Surrogate-model predictions

crystal  functional  remark  W_sep [J m-2]
Be(0001)/Nb2C(0001) interface  ML-predicted r²SCAN+rVV10  this method has passed no lab check, and failed one on pairs that react  4.5
Fm-3m GdSb(100) on Pnnm In4Se3(010)  ML-predicted r²SCAN+rVV10  this method failed a lab check: work of separation  0.43
Pm-3m ZrRu(111)/F-43m GaAs(111)B  ML-predicted r²SCAN+rVV10  this method failed a lab check: work of separation  3.35
Pm-3n Nb3Sn(110) on P63/mmc BaAgP(10-10)  ML-predicted r²SCAN+rVV10  this method failed a lab check: work of separation  2.22
Pm-3m BaMoO3(100) on Fm-3m ScS(100)  ML-predicted r²SCAN+rVV10  -  2.27
I4/mcm Ta2Si(101)/P-3m1 Ta2C(0001)  ML-predicted r²SCAN+rVV10  -  4.79
P-3m1 HfTe2(0001)/P63/mcm Sc5Si3(0001)  ML-predicted r²SCAN+rVV10  -  1.46
Pmmn RuB2(001)/Im-3m Na(100)  ML-predicted r²SCAN+rVV10  -  1.71
Im-3m Fe(110)/I4/mcm W5Si3(110)  ML-predicted r²SCAN+rVV10  -  4.67
Pm-3m Ti3AlC(100)/P63/mmc Ti2AlN(0001)  ML-predicted r²SCAN+rVV10  -  4.24
Pnma NiGe(001) on R-3m PdCoO2(01-15)  ML-predicted r²SCAN+rVV10  -  2.85
Pm-3n W(100)/I-42d SiO2(110)  ML-predicted r²SCAN+rVV10  this method failed a lab check: work of separation  2.98
P21/c MoO2(010)/I4/mmm RbAgO(101)  ML-predicted r²SCAN+rVV10  this method failed a lab check: work of separation  0.45
Pm-3n Nb3Au(111)/P-3m1 MgI2(0001)  ML-predicted r²SCAN+rVV10  this method failed a lab check: work of separation  0.67
Fm-3m InTe(100)/Pm-3m HoHg(111)  ML-predicted r²SCAN+rVV10  -  2.06
C2/c SnNb2O6(100) on Fm-3m K2Te(111)  ML-predicted r²SCAN+rVV10  -  0.76